Machine-learning estimates, not calculations

At the ML-r²SCAN+rVV10 level, MoTe2(001) (P21/m) covered by CoPt(100) (P4/mmm) shows a work per unit area to separate the interface into two free surfaces of 1.5 J/m^2. According to ML-r²SCAN+rVV10, Fdd2 Ag2O3(010) on Fd-3m MgIn2S4(100) has a work per unit area to separate the interface into two free surfaces of 2.2 J/m^2.